A fitted model's guesses for real and hypothetical materials

When Ba₄S₃Se (010) (space group Cmmm) is calculated with ML-r2SCAN meta-GGA, the r²SCAN adsorption energy of O is 1.44 eV.
When AlHf₂Mn₂ (space group P4/mbm) is calculated with ML-r2SCAN meta-GGA, the ħω_p is 3.12 eV.
When Te in Cu at 500 K is calculated with ML-r2SCAN meta-GGA, the segregation free energy at grain boundaries (ΔF_seg) is -0.96 eV.
We ran ML-r2SCAN meta-GGA on the Ta₃In–amorphous ZrO₂ interface, with 2 interfacial O atoms per nm² (remark: a learned potential made the glass; this method failed a lab check) and found that its eWF is 3.93 eV.